Rough figures, taken from calculations and perturbed at random.

The approximate r²SCAN+rVV10 with HSE06 band edges number for the conduction-band edge of HgI2 above that of In2Se3-tet of monolayer HgI2 stacked on monolayer In2Se3-tet is about 0.10 eV.
Evaluating the conduction-band edge of WSTe above that of PtSTe for monolayer WSTe stacked on monolayer PtSTe with approximate r²SCAN+rVV10 with HSE06 band edges gives 0.97 eV.
For the conduction-band edge of CF above that of MoTe2 of monolayer CF stacked on monolayer MoTe2, approximate r²SCAN+rVV10 with HSE06 band edges yields -0.4 eV.
The approximate r²SCAN+rVV10 with HSE06 band edges data give the conduction-band edge of Mo0.5W0.5Se2 above that of WSe2 for Mo0.5W0.5Se2 on WSe2 as about -0.16 eV.
